A fitted model's guesses for possibly hypothetical materials (not first-principles results):

| Formula | Functional | Remark | Mass density ρ<sub>m</sub> [g/cm³] |
|---|---|---|---|
| amorphous 64.9SiO<sub>2</sub>·24.3Na<sub>2</sub>O·10.8B<sub>2</sub>O<sub>3</sub> | ML-r2SCAN+rVV10 | a learned potential made the glass | 2.29 |
| a-Y<sub>25</sub>As<sub>3</sub>Te<sub>48</sub>Se<sub>24</sub> | ML-r2SCAN+rVV10 | a learned potential made the glass | 5.39 |